Machine-learning estimates, not calculations

When a monoclinic Nb2Se (001)/monoclinic In2Ge2O7 (010) stack is calculated with estimated r2SCAN+rVV10 (remark: this method failed a lab check: work of separation), the work of separation (WoS) is 1.2 J m-2.
When a monoclinic Pt3Si (10-1)/orthorhombic Pd2B (101) stack is calculated with estimated r2SCAN+rVV10, the work of separation (WoS) is 2.8 J m-2.
We ran estimated r2SCAN+rVV10 on a hexagonal Sc5Si3 (10-10)/tetragonal Zr3Te (100) stack and found that its work of separation (WoS) is 2.5 J m-2.
We ran estimated r2SCAN+rVV10 on a cubic Mo3Ga (100)/cubic NiAl (111) stack and found that its work of separation (WoS) is 4.4 J m-2.
We ran estimated r2SCAN+rVV10 on R-3m LiPb(10-11) on Pnma NaMgF3(101) (remark: this method failed a lab check: work of separation) and found that its work of separation (WoS) is 0.8 J m-2.
We ran estimated r2SCAN+rVV10 on an orthorhombic MoGe2 (101)/TiO2 (110) [P4_2/mnm] stack (remark: this method failed a lab check: work of separation) and found that its work of separation (WoS) is 1 J m-2.
We ran estimated r2SCAN+rVV10 on a face-centered cubic Al (100)/tetragonal AgYTe2 (101) stack (remark: this method failed a lab check: work of separation) and found that its work of separation (WoS) is 0.8 J m-2.
When a rhombohedral BaNiF6 (11-20)/tetragonal CuGaS2 (101) stack is calculated with estimated r2SCAN+rVV10, the work of separation (WoS) is 0.6 J m-2.